Machine-learning estimates for known or invented materials (not simulated directly):

With ML-r2SCAN meta-GGA, we obtain for Hf2Zr10Al3Sb2As3 (P4/nmm) a plasma frequency of 2.8 eV. Calculations on Hf₃Co₃Ge₂O₁₆ (No. 8) with ML-r²SCAN+U yield a hole mass of 4 m_e. With ML-r²SCAN+rVV10 with HSE06 band edges, we obtain for the CaO₂H₂(0001) [P-3m1]/BaF₂(110) [Fm-3m] heterojunction a valence offset (film less substrate) of 2.1 eV. Calculations on Bi₀.₆Ba₀.₂₉Si₀.₁₁O₀.₈N₀.₄₁ glass with ML-r²SCAN+rVV10 (remark: a learned potential made the glass) yield a density of 6.7 g/cm³.